At the ML-r2SCAN with HSE06 band edges level, a ZrBi/InGaAs2 (001) Schottky junction (remark: this method failed a lab check) shows an n-type Schottky barrier height of -0.27 eV.
At the ML-r2SCAN with HSE06 band edges level, a ZrRuSi/AlN (10-10) Schottky junction (remark: this method failed a lab check) shows an n-type Schottky barrier height of 2.67 eV.
According to ML-r2SCAN with HSE06 band edges, a PtBi/F-terminated diamond (111) Schottky junction (remark: this method failed a lab check) has an n-type Schottky barrier height of 0.85 eV.
At the ML-r2SCAN with HSE06 band edges level, a ScAl3/AlN (000-1) Schottky junction (remark: this method failed a lab check) shows an n-type Schottky barrier height of 1.94 eV.